# ML estimates (not calculations)

Calculations on Fd-3m ZrW2(111) on P-6m2 InSe(0001) with ML-r2SCAN+rVV10 with HSE06 band edges (remark: this method failed a lab check) yield an n-type SBH of 0.72 eV.
With ML-HSE06 + spin-orbit coupling, we obtain for In0.75Ga0.25As0.75Sb0.25/Al0.75Ga0.25Sb on InP(001) (remark: this method failed a lab check) a conduction band discontinuity ΔEc (positive if higher in the second layer) of 0.90 eV.
Calculations on LiGe2Br5 (Imm2) with ML-r²SCAN yield an ε_elec from r2SCAN of 5.15.
Calculations on crystalline HfTi/a-HfO₂, interfacial oxygen 2 nm⁻² with ML-r²SCAN (remark: a learned potential made the glass; this method failed a lab check) yield an effective work function (EWF) of 3.55 eV.